These calculated values have been blurred a little, so none is exact.

The approximate r²SCAN number for the metastable transition level above valence band (+2/+1) of O in an interstitial position paired with a C-on-Si substitution (O_i–C_Si) in β-trisilicon tetranitride (P6_3/m) (remark: C_Si–O_i(+2) can rearrange into a lower defect; C_Si–O_i can rearrange into a lower defect; the host may rearrange around C_Si–O_i(+2)) is about 0.2 eV.
Checked the approximate HSE06 metastable transition level above valence band (-6/-7) for an O-on-N substitution paired with a C-on-Si substitution (ON–CSi) in β-trisilicon tetranitride (P6_3/m) (remark: C_Si–O_N(-7) can rearrange into a lower defect; the host may rearrange around C_Si–O_N(-7); C_Si–O_N(-7) may not be converged; some electrons of C_Si–O_N(-7) may be the host's own) and got about 5.20 eV.
Approximate HSE06 predicts the metastable transition level above valence band (0/-1) for a Mg-on-Ti substitution paired with an Al-on-Ti substitution (MgTi–AlTi) in anatase titanium(IV) oxide (remark: the host may rearrange around Al_Ti–Mg_Ti(0)) to be about 1.6 eV.
Estimated metastable transition level above valence band (+1/0) for a Ga vacancy defect paired with a Si-on-Ga substitution (VGa–SiGa) in monoclinic gallium sesquioxide (remark: the host may rearrange around Si_Ga–v_Ga(+1); Si_Ga–v_Ga can rearrange into a lower defect) (approximate HSE06): 2.31 eV.
What does approximate HSE06 give for the metastable transition level above valence band (+2/+1) of a Zr-on-Al substitution paired with a Si-on-Al substitution (ZrAl–SiAl) in corundum (aluminum(III) oxide)? about 5.27 eV.
For a Mg-on-Ti substitution paired with a La-on-Sr substitution (MgTi–LaSr) in antiferrodistortive strontium titanium trioxide (remark: sensitive to the host's soft mode; the perfect host can distort, which the reference lacks; the host may rearrange around La_Sr–Mg_Ti(+1)), the approximate HSE06 metastable transition level above valence band (+1/0) is about 1.0 eV.
Approximate HSE06 metastable transition level above valence band (+3/+2) for a Sn-on-Zn substitution paired with a F-on-O substitution (SnZn–FO) in B4 zinc monoxide: about 1.83 eV.
The approximate HSE06 functional places the metastable transition level above valence band (0/-1) for F on O's site next to Mg on Sc's site in cubic Sc2O3 (Ia-3) at 5.1 eV.
Result for a vacancy of O next to interstitial H in rhombohedral LaAlO3 (R-3c), approximate HSE06 level, metastable transition level above valence band (+3/+2): about 3.79 eV.
In approximate r²SCAN, the metastable transition level above valence band (-2/-3) associated with an Y-on-Zr substitution paired with a Ca-on-Zr substitution (YZr–CaZr) in monoclinic zirconium(IV) oxide (P2_1/c) is about 0.68 eV.
The approximate r²SCAN functional places the metastable transition level above valence band (+1/0) for a N-on-O substitution (NO) in anatase titanium(IV) oxide (I4_1/amd) at about 1.02 eV.
Estimated metastable transition level above valence band (+3/+2) for N on O's site next to a vacancy of La in hexagonal La2O3 (P-3m1) (approximate HSE06): 1.3 eV.
For the metastable transition level above valence band (-6/-7) of a Zr vacancy defect paired with a Ta-on-Hf substitution (VZr–TaHf) in monoclinic ordered Hf0.5Zr0.5O2 (Pc, ordered alloy phase) (remark: some electrons of Ta_Hf–v_Zr(-7) may be the host's own; Ta_Hf–v_Zr(-7) may not be converged; Ta_Hf–v_Zr can rearrange into a lower defect), approximate r²SCAN yields about 4.64 eV.
In the approximate HSE06 description of C on O's site next to Mg on Hf's site in HfO2 (Pca21), the metastable transition level above valence band (0/-1) is 4.1 eV.
